Output of a DFT surrogate for possibly hypothetical materials (not calculations):

Q: What does ML-r²SCAN give for CaIn2TiO6 [R3, #146]?
A: The estimated energy gap is 3.4 eV.

Q: What does ML-r²SCAN give for the crystalline Os3TaN4/amorphous HfSiO4 interface (remark: a learned potential made the glass; this method failed a lab check)?
A: The effective workfunction Φ_eff is 5.1 eV.

Q: What does ML-r²SCAN give for O and La on each other's sites in La2Tc3O9 [P-3c1] (charge: 0)?
A: The total energy change on exchanging the positions of two nearby atoms is 8.7 eV.

Q: What does ML-r²SCAN+rVV10 give for CuPd (110) on a ruthenium diboride-type OsB2 (210) substrate (remark: this method failed a lab check)?
A: The work of separation W_sep is 3.4 J/m².

Task: estimate the ML-r²SCAN result for a film of Nb3Rh on GaAs (001).
Answer: interfacial energy 0.6 J/m²

Task: estimate the ML-HSE result for the Ta_K defect in K5TaO5 [C2/m, #12] (remark: further charges may be stable).
Answer: (0/−) level relative to the valence band maximum 4.0 eV

Q: What does ML-r²SCAN give for a film of PtPb4 on Ge (110)?
A: The interfacial energy is 0.6 J/m².

Task: estimate the ML-r²SCAN result for BaSi6 [Cmcm, #63].
Answer: room-temperature resistivity 29 μΩ-cm

Task: estimate the ML-DD-RSH-CAM result for Ca on Na's site in Na2RaSiO4 [I-42m] (remark: further charges may be stable).
Answer: (+/0) level relative to the valence band maximum 7.1 eV

Q: What does ML-r²SCAN+U give for Ni31GeO32 [Pm-3m, #221] (at T = 300 K)?
A: The kL (no isotope scattering) is 29 W/m·K.

Q: What does ML-r²SCAN give for the (11-2) surface of Pd2Br3F13 [P-1]?
A: The E_vac − E_VBM is 8.3 eV.

Q: What does ML-r²SCAN+rVV10 give for an orthorhombic Rb2S5 (001)/hexagonal MoTe2 (0001) junction (remark: this method failed a lab check)?
A: The work of separation W_sep is 0.2 J/m².

Task: estimate the ML-r²SCAN result for CeRhCd [Cmcm].
Answer: B0 80 GPa

Task: estimate the ML-r²SCAN result for the (20-21) surface of HfAg3SbTe2S4 [P63/mmc].
Answer: ΔE_ads(CO) at the r²SCAN level -0.6 eV

Q: What does ML-r²SCAN give for CaTiAu2Sn2 [I-42d, #122]?
A: The shear modulus is 42 GPa.

Q: What does ML-HSE06 + SOC give for AlAsSb (Sb content 87.5%)/In0.25Ga0.75As0.25Sb0.75 on a (001) GaAs substrate (remark: this method failed a lab check)?
A: The conduction band offset Ec(In0.25Ga0.75As0.25Sb0.75) − Ec(AlAs0.125Sb0.875) is 0.0 eV.

Task: estimate the ML-GGA-PBEsol result for CuPt2O3 [P21/m, #11].
Answer: B0 189 GPa

Task: estimate the ML-r²SCAN+rVV10 result for an orthorhombic ZrSi (001)/monoclinic NbSb2 (10-1) junction (remark: this method failed a lab check).
Answer: work of separation W_sep 1.5 J/m²

Q: What does ML-r²SCAN+rVV10 with HSE06 band edges give for Ag vacancy in Ag2CdSnS4 [I-42m] (remark: further charges may be stable)?
A: The (+/0) level relative to the valence band maximum is 0.0 eV.

Q: What does ML-r²SCAN give for a (001)-oriented surface of K2Zn3TiP4 [Ibam, #72]?
A: The E_vac − E_VBM is 1.9 eV.

Q: What does ML-r²SCAN give for a (001)-oriented surface of LiAlPo2 [I-42d, #122] (from the bulk band edges)?
A: The E_vac − E_VBM is 5.6 eV.

Q: What does ML-r²SCAN+rVV10 with HSE06 band edges give for cubic BaF2 (110) on an orthorhombic BaSiN2 (010) substrate?
A: The valence band offset Ev(BaF2) − Ev(BaSiN2) is -5.7 eV.

Task: estimate the ML-r²SCAN and HSE06 result for cubic GdNiSb.
Answer: optical permittivity ε_opt 16

Q: What does ML-r²SCAN+rVV10 with HSE06 band edges give for Rh (001) on a M′-fergusonite-type YTaO4 (010) substrate?
A: The n-SBH is 1.6 eV.